Estimates, from a fitted model

# ML-estimated thermal conductivity [W/(m K)]; ML-estimated volume per atom [Å³]; ML-estimated compression modulus [GPa]; ML-estimated heat of formation [eV per atom]; ML-estimated Debye characteristic temperature [K]
C₀.₉₉Ge₀.₀₁ (space group P6₃/mmc): 122 8.58 102 -0.01 860
Sr(BC)₂: 28.6 11.67 99 -0.39 660
CoBrO: 5.8 17.68 32.1 -0.9 220
Er₂Zr₂S₇: 1.07 21.5 80 -2.0 310
CaMg(GeO3)2: 5.4 11.73 107 -2.6 520
Ca₅Ga₂P₆: 2.26 22.4 60 -1.1 380
RbNbAg8TeS6: 0.201 22.9 40.7 -0.44 160
ZnGeSb2: 7.4 28.1 57 -0.08 260
Ca₄Pr₀.₀₅Er₀.₉₅B₃O₁₀: 2.29 12.44 106 -3.3 500
In₀.₀₁Ni₃Pb₁.₉₉Se₂: 4.88 18.71 62 -0.27 190
Eu₅Ga₄ (space group Cmce): 1.24 28.8 34.4 -0.55 190
Y₀.₈Zr₀.₂: 12.3 30.7 46.9 -0.06 240
Li₂Er₂GeSe₆ (space group Cc): 1.15 23.5 42.1 -1.5 230
Tl₃Bi₀.₄Sb₁.₆I₆Cl₃: 0.250 37.0 16.3 -0.63 110
Tl₄In₆Ru₅O₂₁: 2.83 13.52 132 -1.4 330
Co₀.₃Rh₀.₇As₃: 9.1 18.23 137 -0.36 380
La₀.₁Ce₀.₉Co₂P₂: 5.8 14.84 142 -1.0 450
Ce₇Pd₂Te₂: 1.12 29.9 44.1 -0.9 160
CdGeO₂: 3.07 15.14 72 -1.4 280
EuY2Se4: 1.38 26.8 61 -2.2 230
CaBiPdO₄F: 2.17 13.21 96 -1.8 330
Ca₁.₀₀₈Mg₀.₉₈₄Fe₀.₀₀₅Mn₀.₀₀₂₉Cr₀.₀₀₀₁C₂O₆: 5.7 10.59 98 -2.4 580
Sn₀.₅Zn₀.₅Te: 1.43 29.5 30.2 -0.37 180
MoO₂(PO₃)₂: 5.0 12.76 42.3 -2.2 450
YbFe₂I₇: 0.82 36.7 13.7 -0.79 110
GaClO: 6.4 18.45 31.6 -1.9 280
Ti₄As₂Ir: 3.60 15.94 155 -0.9 360
FeGe₂HO₆: 5.4 10.99 94 -1.7 480
La1.94Nd0.06O3: 2.61 17.32 114 -3.7 350
La₂Mo₃S₁₂: 1.47 23.7 36.3 -1.1 240
Cd₂Sn (space group Fm3̄m): 38.2 25.6 45.6 -0.01 170
AsRuSb: 10.9 18.80 129 -0.29 410